Surrogate-model predictions

tetragonal VNi3 (101)/rhombohedral TlSbTe2 (10-14) was studied in ML-estimated r²SCAN+rVV10 (remark: this method failed a lab check: work of separation), where its ideal work of separation equals 3.04 J/m².

I-42d CuInSe2(110) on Fm-3m Rb2O(110) was studied in ML-estimated r²SCAN+rVV10, where its ideal work of separation equals 1.07 J/m².

Within ML-estimated r²SCAN+rVV10, rhombohedral Th3N4 (0001)/cubic Li2Te (111) is found to have an ideal work of separation of 0.78 J/m².

Within ML-estimated r²SCAN+rVV10, cubic Co2MnSi (110)/fcc Ag (100) is found to have an ideal work of separation of 2.66 J/m².

Within ML-estimated r²SCAN+rVV10, Ba (110) on a NbSi2 (11−21) (C40 type) substrate (remark: this method has passed no lab check, and failed one on pairs that react) is found to have an ideal work of separation of 1.85 J/m².

Within ML-estimated r²SCAN+rVV10, L12 ScRh3 (111)/α2-Ti3Al (0001) is found to have an ideal work of separation of 5.36 J/m².

hexagonal Ti3Se4 (11-20)/tetragonal NbAs (001) was studied in ML-estimated r²SCAN+rVV10, where its ideal work of separation equals 2.26 J/m².

Within ML-estimated r²SCAN+rVV10, CsCl-type TbZn (100)/cubic CoGa (110) is found to have an ideal work of separation of 3.06 J/m².

P42/mnm MoO2(101) on I41/amd Sn(100) was studied in ML-estimated r²SCAN+rVV10, where its ideal work of separation equals 1.07 J/m².

Im-3m Nb(110) on I-42d ZnSnP2(101) was studied in ML-estimated r²SCAN+rVV10 (remark: this method failed a lab check: work of separation), where its ideal work of separation equals 2.93 J/m².

Au (001) on a LiF (110) (rock salt type) substrate was studied in ML-estimated r²SCAN+rVV10 (remark: this method failed a lab check: a work of adhesion's change between two substrates), where its ideal work of separation equals 0.5 J/m².

Within ML-estimated r²SCAN+rVV10, Pnma BaH2(001) on Fd-3m Ge(100) is found to have an ideal work of separation of 1.3 J/m².

cubic Pd16S7 (110)/MAX-phase V2GaC (10-10) was studied in ML-estimated r²SCAN+rVV10, where its ideal work of separation equals 2.33 J/m².

Within ML-estimated r²SCAN+rVV10, cubic CoSi2 (110)/cubic HfRu (100) is found to have an ideal work of separation of 4.53 J/m².

Within ML-estimated r²SCAN+rVV10, tetragonal W2B (101)/cubic LiBr (100) (remark: this method failed a lab check: work of separation) is found to have an ideal work of separation of 0.57 J/m².

bcc Na (111)/CsCl-type SmRh (111) was studied in ML-estimated r²SCAN+rVV10, where its ideal work of separation equals 1.4 J/m².

Within ML-estimated r²SCAN+rVV10, orthorhombic V2B3 (111)/orthorhombic LaRh (010) is found to have an ideal work of separation of 2.38 J/m².

Within ML-estimated r²SCAN+rVV10, cubic Fe (110)/tetragonal Ba2ZrO4 (001) (remark: this method failed a lab check: work of separation) is found to have an ideal work of separation of 0.57 J/m².

Within ML-estimated r²SCAN+rVV10, orthorhombic Y3Ge5 (001)/cubic ThN (110) is found to have an ideal work of separation of 1.83 J/m².

bcc W (110)/cubic SiC2N4 (110) was studied in ML-estimated r²SCAN+rVV10 (remark: this method failed a lab check: work of separation), where its ideal work of separation equals 1.13 J/m².

Within ML-estimated r²SCAN+rVV10, monoclinic Co2Al9 (011)/cubic Mo3Ge (111) is found to have an ideal work of separation of 4.31 J/m².

Within ML-estimated r²SCAN+rVV10, tetragonal TaAs (101)/rhombohedral KTbS2 (0001) (remark: this method failed a lab check: work of separation) is found to have an ideal work of separation of 0.35 J/m².

cubic TmAu (111)/orthorhombic GeS (100) was studied in ML-estimated r²SCAN+rVV10 (remark: this method failed a lab check: work of separation), where its ideal work of separation equals 1.93 J/m².

hexagonal NiAs (10-10)/pyrite-type PdAs2 (110) was studied in ML-estimated r²SCAN+rVV10, where its ideal work of separation equals 1.56 J/m².